(11-22)-oriented trigonal IrLiCsF6 surface (P312), from the bulk band edges | ML-HSE06 | VBM depth below vacuum: 7.40 eV
(010)-oriented orthorhombic CdOHF surface (P2_12_12_1), from the bulk band edges | ML-r²SCAN | VBM depth below vacuum: 6.97 eV
(010)-oriented orthorhombic W2ZnO6 surface (Pmn2_1), from the bulk band edges | ML-r²SCAN | VBM depth below vacuum: 5.39 eV
NiMn(SO4)2 (P-3m1), (10-12) surface, from the bulk band edges | ML-r2SCAN+U | VBM depth below vacuum: 8.02 eV
(100)-oriented monoclinic WZrBaO5 surface (C2/c), from the bulk band edges | ML-HSE06 | VBM depth below vacuum: 3.34 eV
Ba2Zn2As3 (C2/m), (010) surface, from the bulk band edges | ML-HSE06 | VBM depth below vacuum: 3.24 eV
(211)-oriented orthorhombic Ni2Pr4CaSrO10 surface (Pmc2_1), from the bulk band edges | ML-HSE06 (remark: 4f levels left out) | VBM depth below vacuum: 5.00 eV
Rb3KLi2Fe2F12 (P4/nmm), (102) surface, from the bulk band edges | ML-HSE06 | VBM depth below vacuum: 7.90 eV